Er2O2Te (P-3m1) / ML-DFT-r2SCAN / mean sound speed 2.92 km/s
tetragonal MnCoAl₂ (I4/mmm) / ML-DFT-r2SCAN / mean sound speed 4.29 km/s
Y2ScRh (Imm2) / ML-DFT-r2SCAN / mean sound speed 2.75 km/s
tetragonal ordered Ba₀.₈Ca₀.₂Mg (P4/mmm) / ML-DFT-r2SCAN / mean sound speed 2.17 km/s
Mn4NiS7 (F-43m) / ML-DFT-r2SCAN / mean sound speed 2.94 km/s
monoclinic CoRuAs₄ (P2/m) / ML-DFT-r2SCAN / mean sound speed 4.02 km/s
MoOsIrPt (P2/m) / ML-DFT-r2SCAN / mean sound speed 3.50 km/s
orthorhombic Ba₃Er₂MgCdO₈ (Pnma) / ML-DFT-r2SCAN / mean sound speed 3.06 km/s
BaAg2SrV2O8 (P-3) / ML-DFT-r2SCAN / mean sound speed 2.31 km/s
hexagonal Ti₃Se₄ (P6₃/m) / ML-r2SCAN+rVV10 / mean sound speed 3.12 km/s
monoclinic Ag₃SnSc₃O₈ (P2₁) / ML-DFT-r2SCAN / mean sound speed 2.82 km/s
tetragonal AcOF (P4/nmm) / ML-DFT-r2SCAN / mean sound speed 2.61 km/s
tetragonal ordered Hf₀.₅Ti₀.₅PrGe₂ (P4mm) / ML-DFT-r2SCAN / mean sound speed 2.95 km/s
trigonal Rb₂Ta₂AlV₁₁Ga₆ (P3̄m1) / ML-DFT-r2SCAN / mean sound speed 2.54 km/s
orthorhombic LiSr₂Ge₃ (Fddd) / ML-DFT-r2SCAN / mean sound speed 3.06 km/s
orthorhombic Y₃CrCo₂In₂Sn (Amm2) / ML-DFT-r2SCAN / mean sound speed 2.82 km/s